Surrogate-model predictions

Crystal, Functional, Remark, Work per unit area to separate the interface into two free surfaces [J/m2]
CeO2(111) with a ZrNi3(10-10) overlayer, ML-estimated r2SCAN+rVV10, this method failed a lab check: work of separation, 2.16
P6/mmm NbAu2(10-10) on Pm-3m TbHg(110), ML-estimated r2SCAN+rVV10, -, 3.27
Pbcn FeAl3Si2(110) on P4/mbm Ta3B2(110), ML-estimated r2SCAN+rVV10, -, 4.08
Cr3Si(111) with a ZrTe2(0001) overlayer, ML-estimated r2SCAN+rVV10, -, 1.54